Estimates, from a fitted model

For each compound: ML-estimated volume per atom [Å³/atom]; ML-estimated melting temperature T_m [K]; ML-estimated bulk modulus [GPa]
Tl4CoPdC8N8Cl3, 20.4 590 19.1
K2LiVI6, 36.8 700 13.6
Cs2KCaP6N6, 18.22 1200 55
LiNdF4, 12.46 1100 78
Na14As2PbS12, 23.1 960 25.4
LiCeP2H2CO7, 11.51 1100 60
Au2EuPd4, 17.67 1500 135
Fm-3m MnIn6Ge2O9, 14.54 1500 120
Ba3Ca6C6N14, 15.69 1500 70
SrCu0.8Co1.2P2O8, 12.18 1400 74
K2InH4NF6, 12.46 700 28.4
P3S2N3F14, 15.37 270 9.1
KNaBaSi4O10, 14.53 1400 56
Cs2TaAgSe4, 35.2 1100 14.9
Nd6Mg23C0.95Ge0.05, 25.1 970 44.2
CuPH6Cl4O4, 13.40 460 18.6
Rb4Cr5Se2H4O23, 15.29 730 21.4
LaRhSi, 21.4 1700 102
Na3Ni5O4, 12.68 1200 70
Ga6RhO12, 10.54 1700 196
Cr3Sn, 14.19 1600 118
Ba3AsBS7, 26.0 1300 33.6
S4H8N2O13, 10.44 390 19.1
CsB6Se4Cl6O8, 19.93 570 14.1
Er2S3O9, 14.75 930 31.4
NaHgC3S3N3, 19.87 470 11.1
La6SiCl10, 29.0 1200 39.7
Ba2PdS2, 27.5 1600 50.0
Cs3Mo2ClO7, 22.6 1000 21.0
CsBi0.25Sb0.75Se2, 35.3 930 18.1
HoI3O10, 15.06 830 42.5
K2Zr2MgH12O6F12, 10.99 590 27.4